Machine-learning estimates for possibly hypothetical materials:

When triclinic YNi(SO4)(OH)3 [P-1] (at 300 K) is calculated with ML-r2SCAN+U, the off-diagonal contribution to lattice thermal conductivity in percent is 21.4.
We ran ML-r2SCAN on orthorhombic Na10CaSi13 [Pnnm] (at 300 K) and found that its off-diagonal contribution to lattice thermal conductivity in percent is 37.3.
When orthorhombic Sr2CaGaO4F [Fmmm] (at 300 K) is calculated with ML-r2SCAN, the off-diagonal contribution to lattice thermal conductivity in percent is 26.1.
We ran ML-r2SCAN on monoclinic Zr(P2S6)2 [P2_1] (at 300 K) and found that its off-diagonal contribution to lattice thermal conductivity in percent is 19.0.
When triclinic CaZr(BS3)2 [P-1] (at 300 K) is calculated with ML-r2SCAN, the off-diagonal contribution to lattice thermal conductivity in percent is 9.3.
We ran ML-r2SCAN on orthorhombic InSeF [Pnma] (at 300 K) and found that its off-diagonal contribution to lattice thermal conductivity in percent is 9.5.
When triclinic Pa2Bi2Sb2O11 [P-1] (at 300 K) is calculated with ML-r2SCAN, the off-diagonal contribution to lattice thermal conductivity in percent is 27.0.
We ran ML-r2SCAN on triclinic MgZn15Ta8N24 [P1] (at 300 K) and found that its off-diagonal contribution to lattice thermal conductivity in percent is 2.0.
When tetragonal Mg2Sn3O8 [P-42c] (at 300 K) is calculated with ML-r2SCAN, the off-diagonal contribution to lattice thermal conductivity in percent is 2.2.
When hexagonal Al3GaWSeO12 [P6_3mc] (at 300 K) is calculated with ML-r2SCAN, the off-diagonal contribution to lattice thermal conductivity in percent is 5.0.
We ran ML-r2SCAN+U on monoclinic InCr2F6 [C2] (at 300 K) and found that its off-diagonal contribution to lattice thermal conductivity in percent is 37.8.
We ran ML-r2SCAN on tetragonal Sr2CuTeO6 (strontium copper tellurate) [I4/mmm] (at 300 K) and found that its off-diagonal contribution to lattice thermal conductivity in percent is 13.3.
We ran ML-r2SCAN on monoclinic Cu2ZnGeS4 (copper zinc germanium sulfide) [P2_1] (at 300 K) and found that its off-diagonal contribution to lattice thermal conductivity in percent is 2.0.
When orthorhombic NaAlNb(PO4)3 [Aem2] (at 300 K) is calculated with ML-r2SCAN, the off-diagonal contribution to lattice thermal conductivity in percent is 44.3.
When orthorhombic Rb2KVO4 [Cmc2_1] (at 300 K) is calculated with ML-r2SCAN, the off-diagonal contribution to lattice thermal conductivity in percent is 39.1.
We ran ML-r2SCAN on Cd4Al6O12S [I-43m] (at 300 K) and found that its off-diagonal contribution to lattice thermal conductivity in percent is 4.5.